Task: estimate the ML-r²SCAN+rVV10 result for non-crystalline Te57Se35B8 (remark: a learned potential made the glass).
Answer: formation energy per atom (E_form) 0.04 eV atom⁻¹

Q: What does ML-r²SCAN+rVV10 give for non-crystalline HfO2-SiO2-ZrO2 (molar ratio 78:11:11) (remark: a learned potential made the glass)?
A: The formation energy per atom (E_form) is -3.64 eV atom⁻¹.

Task: estimate the ML-r²SCAN+rVV10 result for non-crystalline HfO2-La2O3-ZrO2 (molar ratio 75.7:13:11.3) (remark: a learned potential made the glass).
Answer: formation energy per atom (E_form) -3.76 eV atom⁻¹

Task: estimate the ML-r²SCAN+rVV10 result for non-crystalline WO3-SnO2-Ga2O3 (molar ratio 83.8:11.5:4.7) (remark: a learned potential made the glass).
Answer: formation energy per atom (E_form) -2.17 eV atom⁻¹

Q: What does ML-r2SCAN give for a-Fe33B31Co21Ta15 (remark: a learned potential made the glass)?
A: The formation energy per atom (E_form) is -0.08 eV atom⁻¹.

Task: estimate the ML-r²SCAN+rVV10 result for non-crystalline Se57Te34As9 (remark: a learned potential made the glass).
Answer: formation energy per atom (E_form) 0.09 eV atom⁻¹

Q: What does ML-r2SCAN give for a-Fe40B34Al26 (remark: a learned potential made the glass)?
A: The formation energy per atom (E_form) is -0.05 eV atom⁻¹.

Task: estimate the ML-r²SCAN+rVV10 result for non-crystalline Se58As32In10 (remark: a learned potential made the glass).
Answer: formation energy per atom (E_form) -0.16 eV atom⁻¹

Q: What does ML-r²SCAN+rVV10 give for amorphous Al84Hf9Ba7 oxide (remark: a learned potential made the glass)?
A: The formation energy per atom (E_form) is -3.29 eV atom⁻¹.

Task: estimate the ML-r²SCAN+rVV10 result for non-crystalline HfO2-B2O3-MgO (molar ratio 60.2:13.6:26.1) (remark: a learned potential made the glass).
Answer: formation energy per atom (E_form) -3.34 eV atom⁻¹

Task: estimate the ML-r2SCAN result for a-Co62B19Fe10Hf9 (remark: a learned potential made the glass).
Answer: formation energy per atom (E_form) -0.06 eV atom⁻¹

Q: What does ML-r²SCAN+rVV10 give for non-crystalline SiO2-ZrO2-Nb2O5 (molar ratio 56:34.1:9.9) (remark: a learned potential made the glass)?
A: The formation energy per atom (E_form) is -3.12 eV atom⁻¹.

Task: estimate the ML-r²SCAN+rVV10 result for non-crystalline HfO2-TiO2 (molar ratio 55:45) (remark: a learned potential made the glass).
Answer: formation energy per atom (E_form) -3.55 eV atom⁻¹

Task: estimate the ML-r²SCAN+rVV10 result for non-crystalline Se57Ge29As11S3 (remark: a learned potential made the glass).
Answer: formation energy per atom (E_form) -0.16 eV atom⁻¹

Task: estimate the ML-r²SCAN+rVV10 result for non-crystalline Se45Sn38S10In7 (remark: a learned potential made the glass).
Answer: formation energy per atom (E_form) -0.34 eV atom⁻¹

Q: What does ML-r²SCAN+rVV10 give for non-crystalline In38Ga38Se24 (remark: a learned potential made the glass)?
A: The formation energy per atom (E_form) is -0.19 eV atom⁻¹.

Q: What does ML-r²SCAN+rVV10 give for non-crystalline Ca0.51Al0.49O1.02N0.15 (remark: a learned potential made the glass)?
A: The formation energy per atom (E_form) is -2.98 eV atom⁻¹.

Task: estimate the ML-r2SCAN result for a-Ta58Cu42 (remark: a learned potential made the glass).
Answer: formation energy per atom (E_form) 0.18 eV atom⁻¹

Q: What does ML-r²SCAN+rVV10 give for non-crystalline Ga2O3-SnO2-Al2O3 (molar ratio 34.8:55.1:10.1) (remark: a learned potential made the glass)?
A: The formation energy per atom (E_form) is -2.04 eV atom⁻¹.

Q: What does ML-r²SCAN+rVV10 give for amorphous Te64Si27W9 oxide (remark: a learned potential made the glass)?
A: The formation energy per atom (E_form) is -1.69 eV atom⁻¹.

Task: estimate the ML-r²SCAN+rVV10 result for non-crystalline Si0.5Y0.3Al0.2O0.93N0.55 (remark: a learned potential made the glass).
Answer: formation energy per atom (E_form) -2.56 eV atom⁻¹

Q: What does ML-r²SCAN+rVV10 give for amorphous Ta39Hf26Y21Lu14 oxide (remark: a learned potential made the glass)?
A: The formation energy per atom (E_form) is -3.50 eV atom⁻¹.

Task: estimate the ML-r²SCAN+rVV10 result for amorphous Si62La27Mg8B3 oxide (remark: a learned potential made the glass).
Answer: formation energy per atom (E_form) -3.21 eV atom⁻¹

Task: estimate the ML-r²SCAN+rVV10 result for non-crystalline ZnO-Ga2O3-SnO2 (molar ratio 46.2:18.3:35.5) (remark: a learned potential made the glass).
Answer: formation energy per atom (E_form) -1.77 eV atom⁻¹

Q: What does ML-r²SCAN+rVV10 give for amorphous Si91Ni9 oxynitride with 92% N (remark: a learned potential made the glass)?
A: The formation energy per atom (E_form) is -1.17 eV atom⁻¹.

Q: What does ML-r2SCAN give for a-Ti58Y19Cu14W9 (remark: a learned potential made the glass)?
A: The formation energy per atom (E_form) is 0.15 eV atom⁻¹.

Q: What does ML-r²SCAN+rVV10 give for non-crystalline SiO2-GeO2-SrO (molar ratio 44:32:24) (remark: a learned potential made the glass)?
A: The formation energy per atom (E_form) is -2.65 eV atom⁻¹.

Task: estimate the ML-r²SCAN+rVV10 result for non-crystalline Te45Ge28S27 (remark: a learned potential made the glass).
Answer: formation energy per atom (E_form) -0.08 eV atom⁻¹

Q: What does ML-r2SCAN give for non-crystalline Ti56Si23P21 (remark: a learned potential made the glass)?
A: The formation energy per atom (E_form) is -0.76 eV atom⁻¹.

Q: What does ML-r²SCAN+rVV10 give for amorphous Al61Si29Y10 oxide (remark: a learned potential made the glass)?
A: The formation energy per atom (E_form) is -3.20 eV atom⁻¹.

Q: What does ML-r²SCAN+rVV10 give for non-crystalline TiO2-Y2O3 (molar ratio 88.3:11.7) (remark: a learned potential made the glass)?
A: The formation energy per atom (E_form) is -3.46 eV atom⁻¹.

Q: What does ML-r²SCAN+rVV10 give for amorphous Hf45Pb45N10 oxynitride with 50% N (remark: a learned potential made the glass)?
A: The formation energy per atom (E_form) is -1.80 eV atom⁻¹.